According to ML-DFT-r2SCAN, CrSr5Ba3Fe3Ga3As8P in Pmmn has a formation energy per atom of -0.99 eV per atom.